1. GaBeLiBr4 (space group #11): ML-r²SCAN+rVV10 effective hole mass 1.21 m₀
2. Sn (space group #227), dilute Cu impurity: ML-r2SCAN meta-GGA solution energy E_sol (elemental solute reference) 1.29 eV